crystal; symmetry; case; theory; vacancy-induced change in total magnetic moment [μB]
MnNp2N3; Immm; neutral N vacancy; ML-r²SCAN; 0.633
Sc2PtHf; P4/mmm; neutral scandium-site vacancy; ML-r²SCAN; 0.003
FeNi8; I4/mmm; neutral Ni vacancy; ML-r²SCAN; -0.657
ReMnB4; Pmma; neutral boron-site vacancy; ML-r²SCAN; 0.024
Ba2PbTiO6; R-3; neutral oxygen-site vacancy; ML-r²SCAN; -0.005
ZrTiFe2; P4/mmm; neutral zirconium-site vacancy; ML-r²SCAN; 0.925
NbPdSi; Pnma; neutral niobium-site vacancy; ML-r²SCAN; -0.001
V8GaB4; P63/mmc; neutral boron-site vacancy; ML-r²SCAN; 0.004